Machine-learning estimates, not calculations

c-indium(III) oxide, complex formed by a substitutional tungsten impurity at the indium site and interstitial vanadium by ML-predicted HSE06 (remark: shallow levels aren't counted) → (6+/5+) defect level above the top of the valence band 1.27 eV
baddeleyite-type hafnia, complex formed by a substitutional barium impurity at the hafnium site and a hafnium interstitial by ML-estimated HSE06 (remark: shallow levels aren't counted) → (2-/3-) defect level above the top of the valence band 5.68 eV
periclase (magnesia), complex formed by a substitutional lanthanum impurity at the magnesium site and a substitutional antimony impurity at the magnesium site by estimated HSE06 (remark: shallow levels aren't counted) → (2+/0) defect level above the top of the valence band 4.97 eV
2H-molybdenum disulphide (No. 194), complex formed by a substitutional chlorine impurity at the sulfur site and a substitutional scandium impurity at the molybdenum site by ML-estimated HSE06 (remark: shallow levels aren't counted) → (0/-) defect level above the top of the valence band 0.17 eV
rutile germania (No. 136), complex formed by a substitutional arsenic impurity at the germanium site and a substitutional hafnium impurity at the germanium site by ML-estimated HSE06 (remark: shallow levels aren't counted) → (+/-) defect level above the top of the valence band 3.49 eV
Si2N2O (Cmc21), As on N's site next to Ta on Si's site by ML-HSE06 (remark: shallow levels aren't counted) → (2+/+) defect level above the top of the valence band 0.55 eV
diamond cubic silicon (No. 227), complex formed by a substitutional palladium impurity and a substitutional platinum impurity by estimated HSE06 (remark: shallow levels aren't counted) → (-/2-) defect level above the top of the valence band 1.05 eV
monoclinic gallium(III) oxide, complex formed by a substitutional carbon impurity at the oxygen site and interstitial beryllium by ML-estimated HSE06 (remark: shallow levels aren't counted) → (2+/0) defect level above the top of the valence band 2.44 eV